Properties predicted by machine learning

Q: What does ML-r2SCAN+rVV10 give for NbHPo2 (R3m)?
A: The ab-plane effective electron mass is 0.52 m_e.